Output of a DFT surrogate for materials that may not exist (not first-principles results)

When Nd4MnOTe6 [P63mc] (at 300 K) is calculated with ML-r2SCAN, the monoisotopic lattice thermal conductivity is 0.5 W/mK. We ran ML-r2SCAN on AgGaSe2 [Pna21] (at 300 K) and found that its monoisotopic lattice thermal conductivity is 0.8 W/mK. When Sr10In9Ir9Se24S12 [P63/mcm] (temperature: 300) is calculated with ML-r2SCAN+rVV10, the isotopically pure average lattice thermal conductivity at 300 K (r2SCAN, BTE) is 1.3 W/mK. When triclinic C10H17 [P-1] (absolute temperature 300 K) is calculated with ML-r2SCAN, the monoisotopic lattice thermal conductivity is 1.9 W/mK. We ran ML-r2SCAN on rhombohedral copper ruthenium fluoride (CuRuF6) [R-3] (absolute temperature 300 K) and found that its monoisotopic lattice thermal conductivity is 5 W/mK. We ran ML-r2SCAN on Li6FeH8 [Fm-3m] (at 300 K) and found that its monoisotopic lattice thermal conductivity is 7 W/mK. When Sr3(PSe4)(PO4) [P-1] (at 300 K) is calculated with ML-r2SCAN, the monoisotopic lattice thermal conductivity is 0.6 W/mK. When Cs2InGaTe4 [C2/c] (temperature: 300) is calculated with ML-r2SCAN+rVV10, the isotopically pure average lattice thermal conductivity at 300 K (r2SCAN, BTE) is 0.26 W/mK. When Co2InAlO6 [P21/c] (temperature: 300) is calculated with ML-r2SCAN, the isotopically pure average lattice thermal conductivity at 300 K (r2SCAN, BTE) is 13 W/mK. We ran ML-r2SCAN+rVV10 on CsCuS [Pnma] (at 300 K) and found that its monoisotopic lattice thermal conductivity is 1.0 W/mK. We ran ML-r2SCAN on Ag2InBiTe2Se2 [P1] and found that its isotopically pure average lattice thermal conductivity at 300 K (r2SCAN, BTE) is 0.5 W/mK. When orthorhombic C18H10N2S2 [Pmn21] is calculated with ML-r2SCAN, the isotopically pure average lattice thermal conductivity at 300 K (r2SCAN, BTE) is 1.9 W/mK. We ran ML-r2SCAN on rhombohedral Ca1 Ga2 O6 Sn1 [R-3] (temperature: 300) and found that its isotopically pure average lattice thermal conductivity at 300 K (r2SCAN, BTE) is 9 W/mK. When tetragonal B1 O4 V1 [I-4] is calculated with ML-r2SCAN, the isotopically pure average lattice thermal conductivity at 300 K (r2SCAN, BTE) is 9 W/mK. When rhombohedral cesium bismuth telluride (CsBiTe2) [R-3m] is calculated with ML-r2SCAN+rVV10, the isotopically pure average lattice thermal conductivity at 300 K (r2SCAN, BTE) is 1.0 W/mK. We ran ML-r2SCAN on tetragonal cesium copper fluoride (CsCuF3) [I4/mcm] (absolute temperature 300 K) and found that its monoisotopic lattice thermal conductivity is 1.9 W/mK.